Estimates, from a fitted model

Table. ML-estimated enthalpy of formation ΔH_f [eV/atom].
K2NaYCl6 | -2.43
Sc₄Si₃ | -0.89
Fe3SbO7 | -1.66
P-62m Dy₈O | -0.72
ordered Te₁.₅S₆.₅Mo | -0.27
Pm-3m YIr₃ | -0.54
Sn₄Os | -0.08
Cr0.7Ta0.3S2 | -0.97
Yb₃O₄F | -3.82
MoIn₂O₆ | -1.91
Cc BaH₆SeO₇ | -1.38
Co₀.₉₉Ni₀.₀₁As₂.₉₂ | -0.25
Na2Sn6S11Se2 | -0.62
Br₄P | -0.44
Na₃O₄ | -1.17
Pt₀.₈Mo₁.₂ | -0.25
Ni₃Ge₁.₈Sn₀.₂ | -0.32
NaBTeO | -1.45
SrH₈Cl₂O₄ | -1.41
Ga3Al2 | -0.04
Os₃Si | -0.10
Cr₂Br₅ | -1.01
TeBr₂ | -0.32
RbGaF₄ | -3.06